Output of a DFT surrogate for possibly hypothetical materials (not first-principles results)

PbTi0.25Sn0.75O3/KNbO3 interface (substrate: PbHf0.25Ti0.75O3(001)) | an ML model of a dielectric-dependent hybrid + SOC (remark: this method failed a lab check) | valence band offset (PbSn0.75Ti0.25O3 relative to KNbO3): 0.60 eV
Na0.5Ag0.5NbO3/SrZr0.25Ti0.75O3 on K0.5Na0.5TaO3(001) | an ML model of a dielectric-dependent hybrid + SOC (remark: this method failed a lab check) | valence band offset (Na0.5Ag0.5NbO3 relative to SrZr0.25Ti0.75O3): 0.63 eV
LaScO3/BiYO3 on BaTiO3(001) | an ML model of a dielectric-dependent hybrid + SOC (remark: this method failed a lab check) | valence band offset (LaScO3 relative to BiYO3): -1.10 eV
Pb0.5Ca0.5HfO3/PbSnO3 interface (substrate: Ba0.5Pb0.5Sn0.5Ti0.5O3(001)) | an ML model of a dielectric-dependent hybrid + SOC (remark: this method failed a lab check) | valence band offset (Ca0.5Pb0.5HfO3 relative to PbSnO3): 0.52 eV
Pb0.5Ba0.5TiO3/PbGe0.75Ti0.25O3 interface (substrate: NaSbO3(001)) | an ML model of a dielectric-dependent hybrid + SOC (remark: this method failed a lab check) | valence band offset (Ba0.5Pb0.5TiO3 relative to PbTi0.25Ge0.75O3): 0.14 eV
SrHfO3/Pb0.5Sr0.5SnO3 interface (substrate: LaSc0.75In0.25O3(001)) | an ML model of a dielectric-dependent hybrid + SOC (remark: this method failed a lab check) | valence band offset (SrHfO3 relative to Sr0.5Pb0.5SnO3): -0.92 eV
LaSc0.25Ga0.75O3/Pb0.5Sr0.5HfO3 interface (substrate: YScO3(001)) | an ML model of a dielectric-dependent hybrid + SOC (remark: this method failed a lab check) | valence band offset (LaGa0.75Sc0.25O3 relative to Sr0.5Pb0.5HfO3): -0.85 eV
Sr0.5Ca0.5Zr0.75Hf0.25O3/SrSn0.75Ti0.25O3 on Sr0.5Ca0.5HfO3(001) | an ML model of a dielectric-dependent hybrid + SOC (remark: this method failed a lab check) | valence band offset (Sr0.5Ca0.5Zr0.75Hf0.25O3 relative to SrSn0.75Ti0.25O3): -0.10 eV
Pb0.5Ba0.5SnO3/CaSnO3 interface (substrate: BaSn0.5Ti0.5O3(001)) | an ML model of a dielectric-dependent hybrid + SOC (remark: this method failed a lab check) | valence band offset (Ba0.5Pb0.5SnO3 relative to CaSnO3): 0.67 eV
β-Ga1.75Al0.25O3/β-In0.5Al0.5GaO3 interface (substrate: β-Al0.5Ga1.5O3(010)) | an ML model of a dielectric-dependent hybrid + SOC (remark: this method failed a lab check) | valence band offset (β-Al0.25Ga1.75O3 relative to β-Al0.5In0.5GaO3): -0.23 eV
Bi0.5La0.5YO3/KNbO3 interface (substrate: LaScO3(001)) | an ML model of a dielectric-dependent hybrid + SOC (remark: this method failed a lab check) | valence band offset (La0.5Bi0.5YO3 relative to KNbO3): 0.74 eV
Ba0.5Ca0.5Hf0.25Sn0.75O3/SrTi0.25Sn0.75O3 interface (substrate: Ca0.5Pb0.5Zr0.5Ge0.5O3(001)) | an ML model of a dielectric-dependent hybrid + SOC (remark: this method failed a lab check) | valence band offset (Ba0.5Ca0.5Hf0.25Sn0.75O3 relative to SrSn0.75Ti0.25O3): -0.25 eV
β-In0.25Ga1.75O3/β-AlIn0.5Ga0.5O3 on β-Ga2O3(001) | an ML model of a dielectric-dependent hybrid + SOC (remark: this method failed a lab check) | valence band offset (β-In0.25Ga1.75O3 relative to β-AlIn0.5Ga0.5O3): -0.02 eV
β-Ga1.75In0.25O3/β-Ga1.25Al0.75O3 interface (substrate: β-Al0.75Ga1.25O3(001)) | an ML model of a dielectric-dependent hybrid + SOC (remark: this method failed a lab check) | valence band offset (β-In0.25Ga1.75O3 relative to β-Al0.75Ga1.25O3): 0.11 eV
β-Ga0.75Al1.25O3/β-Ga1.5Al0.5O3 interface (substrate: β-Al0.25Ga1.75O3(001)) | an ML model of a dielectric-dependent hybrid + SOC (remark: this method failed a lab check) | valence band offset (β-Al1.25Ga0.75O3 relative to β-Al0.5Ga1.5O3): -0.20 eV
Sr0.5Pb0.5Zr0.75Hf0.25O3/SrZr0.75Ti0.25O3 on PbTiO3(001) | an ML model of a dielectric-dependent hybrid + SOC (remark: this method failed a lab check) | valence band offset (Sr0.5Pb0.5Zr0.75Hf0.25O3 relative to SrZr0.75Ti0.25O3): 1.24 eV
β-In0.5Ga1.5O3/β-Ga2O3 on β-AlGaO3(−201) | an ML model of a dielectric-dependent hybrid + SOC (remark: this method failed a lab check) | valence band offset (β-In0.5Ga1.5O3 relative to β-Ga2O3): 0.37 eV
SrZrO3/Ba0.5Pb0.5Hf0.25Ge0.75O3 interface (substrate: LaScO3(001)) | an ML model of a dielectric-dependent hybrid + SOC (remark: this method failed a lab check) | valence band offset (SrZrO3 relative to Ba0.5Pb0.5Hf0.25Ge0.75O3): -0.94 eV
Ba0.5Sr0.5Sn0.5Ti0.5O3/Sr0.5Pb0.5SnO3 on BaSnO3(001) | an ML model of a dielectric-dependent hybrid + SOC (remark: this method failed a lab check) | valence band offset (Ba0.5Sr0.5Sn0.5Ti0.5O3 relative to Sr0.5Pb0.5SnO3): -0.47 eV
β-Ga0.75Al1.25O3/β-Ga2O3 interface (substrate: β-In0.25Ga1.75O3(010)) | an ML model of a dielectric-dependent hybrid + SOC (remark: this method failed a lab check) | valence band offset (β-Al1.25Ga0.75O3 relative to β-Ga2O3): -0.07 eV
Na0.5Ag0.5TaO3/PbSn0.5Ti0.5O3 on KNbO3(001) | an ML model of a dielectric-dependent hybrid + SOC (remark: this method failed a lab check) | valence band offset (Na0.5Ag0.5TaO3 relative to PbSn0.5Ti0.5O3): -0.48 eV
Ba0.5Ca0.5HfO3/SrSnO3 on LaAl0.25Y0.75O3(001) | an ML model of a dielectric-dependent hybrid + SOC (remark: this method failed a lab check) | valence band offset (Ba0.5Ca0.5HfO3 relative to SrSnO3): 0.10 eV
KNbO3/Ca0.5Pb0.5Zr0.5Hf0.5O3 interface (substrate: SrSn0.75Ti0.25O3(001)) | an ML model of a dielectric-dependent hybrid + SOC (remark: this method failed a lab check) | valence band offset (KNbO3 relative to Ca0.5Pb0.5Zr0.5Hf0.5O3): -0.91 eV
β-Ga0.75Al1.25O3/β-In0.25Al0.75GaO3 interface (substrate: β-Al1.5Ga0.5O3(−201)) | an ML model of a dielectric-dependent hybrid + SOC (remark: this method failed a lab check) | valence band offset (β-Al1.25Ga0.75O3 relative to β-Al0.75In0.25GaO3): -0.43 eV